This document contains no calculations or measurements, only machine-learned estimates of what each named method would give. Some random noise has been added.

Result for an interstitial chlorine atom sitting between the Ta2B film and the Si (111) surface (remark: an idealized interface), ML-estimated DFT (r2SCAN) level, interface segregation energy (lowest-energy interface site minus semiconductor bulk site): about -3.00 eV.
This section concerns V3Sn on Si (110) with the sodium interstitial at the interface (remark: an idealized interface), whose interface segregation energy (lowest-energy interface site minus semiconductor bulk site) in ML-estimated DFT (r2SCAN) is -1.6 eV.
Based on ML-estimated DFT (r2SCAN), the minimum segregation energy (interface minus semiconductor interior, at the most favourable site) for an interstitial hydrogen atom at the interface that Ge (110) forms with TiSi (remark: an idealized interface) is estimated at about -1.5 eV.
Property: bulk-to-interface transfer energy (dopant energy at the best interface site minus that in the semiconductor); system: the titanium interstitial at the boundary between Si (110) and a film of PtGe2 (remark: an idealized interface); ML-estimated DFT (r2SCAN) value: about -2.45 eV.
At the ML-estimated DFT (r2SCAN) level, the interface segregation energy for substitutional boron on the Ge site at the interface of Ge (111) with an overlayer of NiSi (MnP type) (remark: an idealized interface) is -0.65 eV.
The ML-estimated DFT (r2SCAN) segregation energy (energy change on moving the dopant from inside the semiconductor to its most stable interface site) for an extra niobium atom between lattice sites at the junction of Sb and Si (100) (remark: an idealized interface) is -0.7 eV.
Modelling the copper interstitial at the interface of SiGe3 (001) with an overlayer of a-Tm0.7Al0.3O0.91N0.39 (remark: an idealized interface; a learned potential made the glass) with ML-estimated DFT (r2SCAN), one finds that the dopant segregation energy is about -1.67 eV.
